Estimated by a model fitted to DFT

| crystal | functional | remark | W_sep [J m⁻²] |
|---|---|---|---|
| Bi2Al4O9(010) [Pbam] on InF3(01-12) [R-3c] | surrogate r2SCAN+rVV10 | - | 0.25 |
| AgMg(110) on Sr-ended SrSnO3(010) (orthorhombic perovskite structure) | surrogate r2SCAN+rVV10 | this method failed a lab check: a work of adhesion's change between two substrates | 1.04 |
| I-42d MgGeP2(110) on I-42d AgGaSe2(110) | surrogate r2SCAN+rVV10 | - | 1.33 |
| Ti(0001) [P63/mmc] on MgWO4(010) [P2/c] | surrogate r2SCAN+rVV10 | this method failed a lab check: work of separation | 2.93 |
| C(0001) [P63/mmc] on CaCN2(01-12) [R-3m] | surrogate r2SCAN+rVV10 | this method failed a lab check: work of separation | 0.29 |
| Pnma Ni2Si(101) on P-3m1 BaMg2Sb2(10-11) | surrogate r2SCAN+rVV10 | this method failed a lab check: work of separation | 1.44 |
| MgAg(110) [Pm-3m] on ZrSi(010) [Cmcm] | surrogate r2SCAN+rVV10 | - | 2.1 |
| SiS2(010) [Ibam] on Rb2PtS2(001) [Immm] | surrogate r2SCAN+rVV10 | - | 0.25 |
| P4/mmm NbIr(101) on I41/amd Sn(110) | surrogate r2SCAN+rVV10 | - | 2.49 |
| ErMg(111) [Pm-3m] on Al2O3(01-12) [R-3c] | surrogate r2SCAN+rVV10 | this method failed a lab check: work of separation | 2 |
| TaN(10-10) [P-62m] on YCu5(0001) [P6/mmm] | surrogate r2SCAN+rVV10 | - | 3.72 |
| NiAl(110)/Bi2O3(010) | surrogate r2SCAN+rVV10 | this method failed a lab check: a work of adhesion's change between two substrates | 0.87 |
| Pm-3m LaAlO3(110) on F-43m ZnS(110) | surrogate r2SCAN+rVV10 | - | 1.37 |
| YP(100) [Fm-3m] on Co2MnGe(100) [Fm-3m] | surrogate r2SCAN+rVV10 | - | 3.19 |
| Pd(111) [Fm-3m] on PtTe(0001) [R-3m] | surrogate r2SCAN+rVV10 | - | 1.99 |
| Ca(001)/KTaO3(110) | surrogate r2SCAN+rVV10 | this method failed a lab check: a work of adhesion's change between two substrates | 1.44 |
| ZnSnF6(01-12) [R-3] on Ba2PbO4(110) [I4/mmm] | surrogate r2SCAN+rVV10 | - | 0.98 |
| LiC(011) [Immm] on GaGeTe(0001) [R-3m] | surrogate r2SCAN+rVV10 | - | 0.3 |
| Zn(0001) on HfO2(001) (tetragonal zirconia structure) | surrogate r2SCAN+rVV10 | this method failed a lab check: a work of adhesion's change between two substrates | 0.45 |
| La(001) on LaGaO3(100) (orthorhombic perovskite structure) | surrogate r2SCAN+rVV10 | this method failed a lab check: a work of adhesion's change between two substrates | 2.16 |
| Pm-3m LaMg(110) on Im-3m Nb(111) | surrogate r2SCAN+rVV10 | - | 2.57 |
| CaF2(111) [Fm-3m] on Ba3As2O8(0001) [R-3m] | surrogate r2SCAN+rVV10 | - | 0.34 |
| ZnTe(100) [F-43m] on Ba3In2O6(001) [I4/mmm] | surrogate r2SCAN+rVV10 | - | 0.91 |
| PbBr2(001) [Pnma] on La2O3(01-11) [P-3m1] | surrogate r2SCAN+rVV10 | - | 0.51 |
| ZrO2(110) [Fm-3m] on TbNiSb(110) [F-43m] | surrogate r2SCAN+rVV10 | - | 1.67 |
| MoP2(010) [Cmc21] on SrZn2P2(10-11) [P-3m1] | surrogate r2SCAN+rVV10 | this method failed a lab check: work of separation | 0.8 |
| P6/mmm TaB2(0001) on P42/mnm TiO2(101) | surrogate r2SCAN+rVV10 | this method failed a lab check: work of separation | 3.18 |
| Pm-3m ThTe(111) on R-3c Al2O3(0001) | surrogate r2SCAN+rVV10 | this method failed a lab check: work of separation | 1.93 |
| Ni(001)/AlF3(01−12) | surrogate r2SCAN+rVV10 | this method failed a lab check: a work of adhesion's change between two substrates | 0.49 |
| LaCd(100) [Pm-3m] on Co(10-10) [P63/mmc] | surrogate r2SCAN+rVV10 | - | 3.55 |
| Pd(100) [Fm-3m] on Al5C3N(0001) [P63/mmc] | surrogate r2SCAN+rVV10 | this method failed a lab check: work of separation | 2.7 |
| Sc5Ge3(0001) [P63/mcm] on AgCuS(001) [Cmcm] | surrogate r2SCAN+rVV10 | this method failed a lab check: work of separation | 3.02 |